# Learned estimates of DFT results for possibly hypothetical materials

Compound, Symmetry, Case, Functional, N adsorption energy (RPBE) [eV]
MoHfGe, "Pnma, orthorhombic", (0 0 1) face, ML-RPBE, -1.83